Values estimated by a neural network for real and hypothetical materials (not calculations):

ML-DFT-r2SCAN run on Sc2MgAl (space group P4/mmm) finished: imaginary dielectric function ε_2 (interband only) at 3 eV = 9.9
ML-DFT-r2SCAN run on Sc5Mg2Ni2Au (space group P4/mbm) finished: imaginary dielectric function ε_2 (interband only) at 3 eV = 9.6
ML-DFT-r2SCAN run on Al3Ni2Y (space group #191) finished: imaginary dielectric function ε_2 (interband only) at 3 eV = 12.6
ML-DFT-r2SCAN run on MnMo8Pd3Te (space group #123) finished: imaginary dielectric function ε_2 (interband only) at 3 eV = 22.7